Answer: the room-temperature ML-estimated band gap of Ca2Mg(BO3)2 is 7.62 electron volts.
Answer: the room-temperature ML-estimated band gap of Li2TeMo0.03W0.97O6 is 4.11 electron volts.
Answer: the room-temperature ML-estimated band gap of Ba0.85Sr0.15ReH9 is 3.57 electron volts.
Answer: the room-temperature ML-estimated band gap of Se0.82Te0.18 is 1.36 electron volts.
Answer: the room-temperature ML-estimated band gap of Gd3Si6As11 is 0.41 electron volts.
Answer: the room-temperature ML-estimated band gap of K1.9Cs0.1La2Sb2S9 is 2.11 electron volts.
Answer: the room-temperature ML-estimated band gap of RuS1.1Se0.8 is 1.08 electron volts.
Answer: the room-temperature ML-estimated band gap of Na2Si2Hg3Se8 is 2.43 electron volts.
Answer: the room-temperature ML-estimated band gap of rhombohedral Cu1.8S0.25O0.75 (R-3m, No. 166) is 2.39 electron volts.
Answer: the room-temperature ML-estimated band gap of Zn0.91Fe0.09O is 3.25 electron volts.
Answer: the room-temperature ML-estimated band gap of Na2Cu0.75Ag0.25SbS3 is 1.92 electron volts.
Answer: the room-temperature ML-estimated band gap of In2WO6 is 3.42 electron volts.
Answer: the room-temperature ML-estimated band gap of RbMn2BBr2O3 is 5.03 electron volts.